## Sr32La2NiSb2O41 [P-1]
ML-r2SCAN+U results
Curie Weiss temperature: -6 K

## Ru2Sb [P4/nmm]
ML-DFT (r2SCAN) results
largest atomic moment: 0.66 μB

## Zn3AuSr2 [#69]
ML-DFT (r2SCAN) results
sunlight absorbed by an opaque piece: 28.5 %

## mazorite (tribasic barium phosphate), F-for-O substitution (F_O)
ML-r2SCAN, against HSE06's band edges results
defect's deepest level, from the nearer band edge: 2.57 eV

## film of Pnma Pt3Ge2(100) on P63/mmc La(0001)
ML-r2SCAN+rVV10 results
contact potential: 1.66 eV

## In10Zn2Al7Hf2Sr11 [#123]
ML-DFT (r2SCAN) results
sunlight absorbed by an opaque piece: 40.1 %

## Hg3Se2 [#166]
ML-r2SCAN+rVV10 results
states at Fermi level: 0.150 per eV per atom

## Al2Zn3S6 [#146]
ML-DFT (r2SCAN) results
largest longitudinal d: 2.4 pC/N